At the ML-r2SCAN+rVV10 level, Ba2PtH2F2 [P-3m1] shows a Young's modulus of 56 GPa.
At the ML-r2SCAN+rVV10 level, Ba3In2P4 [C2/c] shows a Young's modulus of 61 GPa.
At the ML-r²SCAN level, Ce2Pt3AuSi4 [P-4m2] shows a Young's modulus of 169 GPa.
At the ML-r²SCAN level, HgNb2O6 [C2/m] shows a Young's modulus of 101 GPa.
At the ML-r²SCAN level, Pd5Pt3 [C222] shows a Young's modulus of 167 GPa.
At the ML-r²SCAN level, Ta2Pd4Pt [C2/m] shows a Young's modulus of 217 GPa.
At the ML-r²SCAN level, Ho2La2Ru [P4/mmm] shows a Young's modulus of 61 GPa.
At the ML-r²SCAN level, BeSc2S4 [Fd-3m] shows a Young's modulus of 116 GPa.
According to ML-r²SCAN, SmFeBa4 [P21/m] has a Young's modulus of 15 GPa.
At the ML-r2SCAN+U level, Cu3Zn2O5 [P1] shows a Young's modulus of 104 GPa.
At the ML-r²SCAN level, PdScSb3 [Pm] shows a Young's modulus of 72 GPa.
According to ML-r²SCAN, In5Ag4Pt [P4/mmm] has a Young's modulus of 43 GPa.
According to ML-r2SCAN+rVV10, Cd16O3S13 [P-4m2] has a Young's modulus of 45 GPa.
According to ML-r²SCAN, BaSrTlGaP2H2 [Pmna] has a Young's modulus of 55 GPa.
According to ML-r²SCAN, Ni3RhPtCo3Ge [P-6] has a Young's modulus of 203 GPa.
At the ML-r²SCAN level, Ba2Zn2Ga3 [C2/m] shows a Young's modulus of 50 GPa.